Estimates, from a fitted model

Columns: ML-estimated Vickers hardness [GPa]; ML-estimated bulk modulus B [gigapascals]; ML-estimated melting point T_m [K]
LaMnFePdPt: 3.92, 108, 1300
aluminum phosphide Al0.99P0.01: 1.11, 78, 910
titanium vanadium carbide Ti0.42V0.58C: 33.9, 260, 2900
rhombohedral gadolinium nitride Gd2N [R-3m, No. 166]: 3.92, 79, 1900
Ca3P3Pd4: 5.1, 97, 1500
Ca3Se2F2: 2.88, 60, 1600
Ru0.89Os0.08Pt0.0015Ir0.0285As2: 9.9, 159, 1500
zirconium molybdenum tungsten carbide ZrMoWC3: 18.6, 307, 2800
BRe2: 17.7, 402, 2700
Cs6H3OSe2: 0.91, 14.6, 730
Al2Si0.97Pd0.03O4F2: 15.0, 162, 1600
CaZn3O4: 4.77, 115, 1900
Zr17Mn3Ni19 intermetallic: 7.6, 141, 1400
niobium tin chloride Nb5SnCl21: 1.61, 16.9, 600
GdFeCd4 intermetallic: 2.61, 69, 1100
calcium aluminum nitride Ca4AlN3: 5.5, 78, 1700